Values estimated by a neural network for known or invented materials.

C₄H₆AgN₃O₅ in Pnma / ML-DFT-HSE06 / electronic part of the relative permittivity (ε_el) 2.69
CaMg2Ge3As6 in I-42d, at 300 K / ML-DFT-r2SCAN / isotopically pure lattice thermal conductivity 1.80 W/(m K)